According to ML-RPBE, the (11-20) surface of Fe2PbBi (P-6m2) has an O adsorption energy (RPBE) of -0.1 eV. According to ML-r²SCAN, a (11-21)-oriented LaNiS surface (P-62m) has a r²SCAN ΔE_ads(N) of -1.1 eV. According to an ML model of the study of adsorption in HSE06+D4 (starting from r2SCAN's structures), a (1 0 0)-oriented CaCu4Zn2 surface (I4/mcm) has a HSE06+D4 adsorption energy of oxygen of -1.0 eV. According to ML-RPBE, a (0 0 1)-oriented YCoAl4 surface (Cmcm) has a N adsorption energy (RPBE) of -1.5 eV. According to an ML model of the study of adsorption in HSE06 (starting from r2SCAN's structures), a (1 1 2)-oriented VAu8Al2 surface (Cm) has a CO adsorption energy (HSE06) of -1.0 eV. According to ML-r²SCAN, a (1 0 1)-oriented Fe5Cr4 surface (C2) has a r²SCAN ΔE_ads(F) of -1.7 eV. At the ML model of the study of adsorption in HSE06 (starting from r2SCAN's structures) level, a (1 1 -1)-oriented BiTeO4 surface (Cc) shows an OH adsorption energy (HSE06) of 1.8 eV. At the ML-RPBE level, a (0 1 1)-oriented NaRhRuO4 surface (Pnma) shows a S adsorption energy (RPBE) of -0.7 eV. At the ML model of the study of adsorption in HSE06+D4 (starting from r2SCAN's structures) level, a (1 0 3)-oriented Y2VPt surface (P4/mmm) shows a HSE06+D4 adsorption energy of oxygen of -3.2 eV. According to an ML model of the study of adsorption in HSE06 (starting from r2SCAN's structures), a (10-11)-oriented Y2Zn15Rh2 surface (R-3m) has a HSE06-calculated fluorine adsorption energy ΔE_F of -1.5 eV. At the ML model of the study of adsorption in HSE06 (starting from r2SCAN's structures) level, a (0 1 0)-oriented AsSiSe surface (Pmn2_1) shows a HSE06-calculated oxygen adsorption energy ΔE_O of 1.9 eV. At the ML-RPBE level, a (2 1 0)-oriented AgIn3 surface (Pm-3m) shows a DFT-RPBE OOH adsorption energy of 3.8 eV. According to ML-RPBE, a (0 1 0)-oriented CsHgGaSe3 surface (C2/c) has a H adsorption energy (RPBE) of 1.2 eV. According to ML-RPBE, the (01-15) surface of LaAu4In3 (R-3m) has a H adsorption energy (RPBE) of 0.1 eV. At the ML model of the study of adsorption in HSE06+D4 (starting from r2SCAN's structures) level, a (1 1 1)-oriented Ca3Mn2N4 surface (C2/m) shows a HSE06+D4 adsorption energy of hydrogen of -1.0 eV. At the ML model of the study of adsorption in HSE06 (starting from r2SCAN's structures) level, a (10-11)-oriented ReAu5Bi6W6 surface (P-3) shows a HCOO adsorption energy (HSE06) of -1.4 eV. At the ML-RPBE level, a (01-13)-oriented FeCo7Cu2Te2 surface (P-3m1) shows a H adsorption energy (RPBE) of -0.1 eV. According to an ML model of the study of adsorption in HSE06 (starting from r2SCAN's structures), a (1 0 0)-oriented Y2CuSb surface (Amm2) has a HSE06-calculated sulfur adsorption energy ΔE_S of -3.2 eV. At the ML model of the study of adsorption in HSE06 (starting from r2SCAN's structures) level, a (1 0 1)-oriented Ca2AlSi3 surface (Imm2) shows a HSE06-calculated hydrogen adsorption energy ΔE_H of -0.5 eV. According to an ML model of the study of adsorption in HSE06 (starting from r2SCAN's structures), a (1 0 0)-oriented MgSc3N4 surface (Pm-3m) has a HSE06-calculated hydrogen adsorption energy ΔE_H of -1.9 eV. According to ML-RPBE, the (201) surface of C2Ni5Si (Pbam) has a DFT-RPBE OH adsorption energy of -0.3 eV. According to ML-r²SCAN, a (1 1 2)-oriented SrPd4 surface (I4/mmm) has a r²SCAN ΔE_ads(O) of 0.5 eV. At the ML model of the study of adsorption in HSE06+D4 (starting from r2SCAN's structures) level, a (0 0 1)-oriented Ag2HgZn2 surface (I4/mmm) shows an adsorption energy E_ads of OH calculated using HSE06 with the D4 dispersion correction of 0.7 eV. According to ML-r²SCAN, the (010) surface of TiV2Ga (Cmcm) has a r²SCAN ΔE_ads(H) of -0.5 eV. According to ML-RPBE, a (1 1 3)-oriented CrGa4Ge surface (P4/mmm) has a H adsorption energy (RPBE) of 0.1 eV. At the ML-BEEF-vdW, on RPBE's structures level, a (10-10)-oriented UTiV6Bi8 surface (P-3) shows an O adsorption energy (BEEF-vdW) of -2.1 eV. At the ML-RPBE level, the (01-11) surface of MnFe2Al3 (P-3m1) shows a Cl adsorption energy (RPBE) of -1.3 eV. According to an ML model of the study of adsorption in HSE06 (starting from r2SCAN's structures), a (1 2 0)-oriented Gd2IrS6 surface (P2_12_12_1) has an OH adsorption energy (HSE06) of -0.1 eV. According to ML-RPBE, a (20-21)-oriented TaTcSi surface (P-62m) has a H adsorption energy (RPBE) of -0.9 eV. At the ML model of the study of adsorption in HSE06 (starting from r2SCAN's structures) level, a (10-110)-oriented Co3Ir2Ga4Al surface (R-3m) shows a HSE06-calculated oxygen adsorption energy ΔE_O of 0.0 eV. According to ML-RPBE, a (1 0 0)-oriented Ta5Sn surface (C2/m) has a DFT-RPBE CO adsorption energy of -2.4 eV. At the ML-RPBE level, a (1 1 2)-oriented Rh2CrCu surface (I4/mmm) shows a N adsorption energy (RPBE) of -0.4 eV.